All results below come from a machine-learned surrogate that estimates what the named method would give; none is a calculation or measurement. Some random noise has been added.

Note that the ML-estimated HSE06 Eb (neutral defects, isolated defects minus complex) for a P–Co defect pair (P_Ge–Co_i) in germanium is 0.58 eV.
Within the ML-estimated HSE06 approximation, the full dissociation energy (cost of separating the cluster into a vacancy and individual dopants, all neutral) for a single Se3V defect in diamond-cubic Ge (Fd-3m) takes the value about 6.7 eV.
When a defect pair of Co on the Si site and W at an interstitial site in zinc-blende Si0.5Ge0.5 (ordered alloy phase) is treated with ML-estimated HSE06, the binding energy of the complex for neutral defects (energy cost of separating the pair) is 1.8 eV.
For a system consisting of a Pd_Ge-Si_Ge pair in α-Ge, the ML-estimated HSE06 binding energy (positive if they attract) (between neutral defects) is -0.1 eV.
The ML-estimated HSE06 prediction for the binding energy (positive if they attract) (between neutral defects) of Sr on Si's site next to interstitial H in diamond cubic Si (Fd-3m) is about 2.2 eV.
Property: Eb (positive = bound) for neutral defects; system: a nearest-neighbor C_Si–Li_Si pair in zinc blende SiGe (an ordered alloy); ML-estimated HSE06 value: about 0.5 eV.
According to ML-estimated HSE06, the binding energy of the complex (positive if bound) for neutral pair from neutral constituents for the Na-Sr pair (Na<sub>i</sub>–Sr<sub>Si</sub>) in elemental silicon-I equals about 1.96 eV.
ML-estimated HSE06 trap binding energy (last interstitial only, all species neutral, positive if trapped) for an extra Ru atom between lattice sites trapped by a vacancy decorated with one Sn on adjacent substitutional sites in diamond cubic Si (Fd3̄m, cubic): about 3.19 eV.
With exchange and correlation described by ML-estimated HSE06, the interstitial detachment energy (cost of moving the added interstitial far from the cluster, all species neutral) for a cluster of four Ga substituted next to a vacancy in Ge after capturing Li at an interstitial site is about 1.08 eV.
We report the ML-estimated HSE06 interstitial binding energy (relative to the existing neutral cluster and a distant neutral interstitial, positive if bound) for Ge (germanium) containing an extra O atom between lattice sites attached to the vacancy-centred Sb2V cluster as about 1.6 eV.
The ML-estimated HSE06 value of the complex binding energy (neutral defects, positive = bound) for a pair made of hafnium at an interstitial site and iron at an interstitial site in diamond cubic Si (No. 227) is about 1.5 eV.
For Ta on Ge's site next to interstitial O in diamond-cubic Ge (Fd-3m), ML-estimated HSE06 gives the binding energy (positive if they attract) (between neutral defects) as 1.7 eV.
The binding energy (positive if they attract) (between neutral defects) for a ruthenium dopant on a silicon site adjacent to a chromium dopant on a germanium site in zinc-blende SiGe (compositionally ordered alloy), according to ML-estimated HSE06, is about 1.15 eV.
The ML-estimated HSE06 prediction for the Eb (energy cost of separating the pair) for neutral pair from neutral constituents of the sodium–niobium complex (Na_i–Nb_i) in α-Ge is 1.0 eV.
We consider Ba on Ge's site next to interstitial Ag in zinc-blende SiGe (F-43m, an ordered alloy), for which the ML-estimated HSE06 binding energy (energy released on pairing) for neutral pair from neutral constituents is 2.43 eV.
Method: ML-estimated HSE06; property: pairing energy (> 0 is attractive) for neutral pair from neutral constituents; structure: a pair made of a Ba substitutional and an interstitial Au atom in diamond-cubic Ge (No. 227); value: 2.0 eV.
Applied to Au on Si's site next to interstitial F in diamond cubic Si (Fd-3m), ML-estimated HSE06 gives the pairing energy (positive means attraction) for neutral defects as 1.4 eV.
The ML-estimated HSE06 result for the total binding energy of the NBe2V complex in silicon (remark: all defects neutral) is 5.1 eV.
